Approximate values: calculated results with some random noise added.

The table lists the approximate r²SCAN conduction-band offset (Si0.5Ge0.5 minus Si) for the heterojunction formed by Si0.5Ge0.5 on (111)-oriented Si (remark: the alloy is an ordered stand-in) as 0.1 eV.
Our approximate HSE06 estimate of the conduction-band offset (GaP minus Si) for the heterojunction formed by GaP on (001)-oriented Si is about 0.3 eV.
Evaluating the conduction-band offset (AlAs minus GaAs) for the AlAs-on-GaAs(001) heterointerface with approximate HSE06 gives about 0.2 eV.
Estimated conduction-band offset (AlN minus GaN) for the AlN-on-GaN(0001) heterointerface (approximate HSE06): 1.4 eV.
Approximate HSE06 conduction-band offset (Ge minus Si) for the interface of Ge on Si(001): about 0.17 eV.
